Estimates, from a fitted model

ML-estimated Debye temperature [K]
CsHfS₂ (No. 166): 217
LuGa₂: 282
TaInNi₂: 241
Ge(MnSn)₆: 304
Li₀.₂₄Tl₀.₀₆TaS₂: 245
DyCoIn₅: 254
Mn₂Co₂O₇: 540
BaGa₂F₂: 275
LuSi₂Re: 330
W₃Sb₇ (No. 229): 268
SmCdCu₄: 281
KNbV₂O₈: 345
MgOsAs₃: 324
AgBi₄CoSr: 133
GdCu4Ag: 265
LaAl₂Ti₃: 356
CsPt₂S₃: 146
P₃Te₄ (No. 176): 160
Fe₀.₉₆Mn₀.₀₄: 464
As₃Pd₅Sr: 238
ScCo₂Ge₂ (No. 139): 409
Gd₂In₈Rh: 209
SnAg2: 190
Ti₅CuAs₂ (No. 140): 420
Cs₃Y₁.₄₉₂₅Bi₀.₄₉₇₅O₀.₀₀₀₂Te₀.₀₀₉₈ (No. 164): 85.3
HgTlS₂: 126
ZrCo13 (Fm-3c): 423
ZrPdTe₃.₅S₁.₅: 185
NaTi₉Cu₃Ge₁₅: 428
EuHf: 157
Fe0.7Ir0.3Si2 (Cmce): 609
B2NbRh2: 400